amorphous Mg–Ge–O (33.3 at.% Mg, 11.1 at.% Ge and 55.6 at.% O)
functional: ML-r²SCAN
remark: a learned potential made the glass
total dielectric constant (electronic + ionic): 10.0

tetragonal In<sub>2</sub>ZnSiAs<sub>4</sub> (I-42m, No. 121), H interstitial defect (H<sub>i</sub>)
functional: an ML model of the study of a defect (r2SCAN+rVV10, against HSE06's band edges)
remark: further charges may be stable
ΔH<sub>f</sub> of the defect at E<sub>F</sub> = E<sub>VBM</sub> + E<sub>g</sub>/2 in its most favorable growth limit: 1.68 eV

amorphous Si–Hf–O (18.7 at.% Si, 14.7 at.% Hf and 66.7 at.% O)
functional: ML-r2SCAN with HSE06's shift
remark: a learned potential made the glass; this method failed a lab check
predicted optical band gap (Tauc): 6.07 eV

monoclinic GaScZnO<sub>4</sub> (P2<sub>1</sub>/m, No. 11), (100) surface plane
functional: ML-r2SCAN+U
ionization potential (IP): 6.59 eV

tetragonal lithium nickel vanadate (P4<sub>3</sub>22, No. 95), at T = 300 K
functional: ML-r2SCAN+U
k<sub>L</sub> (no isotope scattering): 10.1 W/(m K)

MgS<sub>1−x</sub>Te<sub>x</sub> (x = 0.25)/Zn<sub>x</sub>Cd<sub>1−x</sub>S (x = 0.5), pseudomorphic on GaAs(001)
functional: ML-HSE06 + SOC
remark: this method failed a lab check
band offset VBM(MgS<sub>0.75</sub>Te<sub>0.25</sub>) − VBM(Zn<sub>0.5</sub>Cd<sub>0.5</sub>S): 0.54 eV

trigonal Cu<sub>2</sub>Nb<sub>9</sub>N<sub>7</sub>O<sub>36</sub> (P3<sub>1</sub>, No. 144)
functional: ML-r2SCAN+U
valence-band hole effective mass: 21.6 m_e

tetragonal Al<sub>4</sub>PtMo<sub>2</sub>B<sub>2</sub> (P-4m2, No. 115)
functional: ML-r²SCAN
formation energy from the elements: -0.47 eV/atom